Ga1 La1 Se3 in P21/c by ML-r2SCAN+rVV10 -> transverse sound velocity 2.02 km s⁻¹
Co3 Ge8 La5 Mg8 Si5 in P21/m by ML-r2SCAN -> transverse sound velocity 3.30 km s⁻¹